{"formula": "In0.375Ga0.625As0.9375Sb0.0625/Zn0.9375Mg0.0625Se on GaAs(001)", "xc": "ML-HSE06 + spin-orbit coupling", "remark": "this method failed a lab check", "electron barrier from the first layer into the second [eV]": 0.48}
{"formula": "GaY3S2", "sg": "P-3m1, trigonal", "xc": "ML-r2SCAN+rVV10", "plasma frequency [eV]": 3.04}
{"formula": "non-crystalline Ge32Sb9Te34Se25", "xc": "an ML model of a learned potential", "density [g/cm³]": 5.09}
{"formula": "(102)-oriented AlZn2AgS4 surface", "sg": "I-42m, tetragonal", "xc": "ML-DFT (r2SCAN)", "ionization energy [eV]": 6.12}